{"formula": "HgCdTe2(100) [zincblende (110)]/Bi2Al4O9(100) heterojunction", "xc": "ML-r²SCAN+rVV10 with HSE06 band edges", "VBO (HgCdTe2 − Bi2Al4O9) [eV]": 1.84}
{"formula": "rubidium potassium cadmium bromide (Rb3K2CdBr9)", "sg": "P-3m1, no. 164", "xc": "ML-HSE06", "estimated VBM–CBM gap [eV]": 0.58}
{"formula": "junction between β-Al1.5Ga0.5O3 and β-Ga2O3 (substrate: β-Ga2O3(001))", "xc": "an ML model of a dielectric-dependent hybrid + spin-orbit coupling", "remark": "this method failed a lab check", "CBO (β-Ga2O3 − β-Al1.5Ga0.5O3) [eV]": -1.27}
{"formula": "junction between Ge0.90625Sn0.09375 and In0.375Al0.5625Ga0.0625As (substrate: InP(001))", "xc": "ML-HSE06 + spin-orbit coupling", "remark": "this method failed a lab check", "CBO (In0.375Al0.5625Ga0.0625As − Ge0.90625Sn0.09375) [eV]": 0.50}
{"formula": "Zn(OH)2·H2O", "sg": "Cc, no. 9", "xc": "ML-r2SCAN", "modulus of rigidity (G) [GPa]": 13.3}
{"formula": "Si15C17", "sg": "Pm, no. 6", "xc": "ML-r2SCAN", "effective mass of electrons [m₀]": 0.47}
{"formula": "junction between CaSnO3 and K0.5Ag0.5Ta0.75Sb0.25O3 (substrate: KTaO3(001))", "xc": "an ML model of a dielectric-dependent hybrid + spin-orbit coupling", "remark": "this method failed a lab check", "VBO (CaSnO3 − K0.5Ag0.5Ta0.75Sb0.25O3) [eV]": -0.69}
{"formula": "melt-quenched amorphous As41Si22Sb8Se29", "xc": "ML-HSE06", "remark": "a learned potential made the glass", "estimated bandgap without tail states [eV]": 1.91}